Output of a DFT surrogate for possibly hypothetical materials (not calculations)

formula  space group  theory  sound velocity vT (shear mode) [km/s]
Zn3Ga2S6  R3  ML-r2SCAN meta-GGA  2.8
BPd  Cmcm, #63  ML-r2SCAN meta-GGA  2.7
BaCoF6Sr  P21, #4  ML-r2SCAN meta-GGA  2.3
AlCoMn2  P4mm, #99  ML-r2SCAN meta-GGA  3.7
Ba2S5Y2  P-1, #2  ML-r2SCAN meta-GGA  2.6
Mg2PtY  Cmcm, #63  ML-r2SCAN meta-GGA  2.2
In3Te2Se2  R-3m  ML-r2SCAN meta-GGA  1.6
BeIn2Sb4Zn3  P-3m1, #164  ML-r²SCAN+rVV10  1.7
Y5GaTe4  C2221  ML-r²SCAN+rVV10  2.5
Au2HgIn  Fm-3m, #225  ML-r2SCAN meta-GGA  0.96
C22H32Na2O16  P-1  ML-r²SCAN+rVV10  2.3
Ca2O6RuTi  Fm-3m, #225  ML-r2SCAN meta-GGA  4.5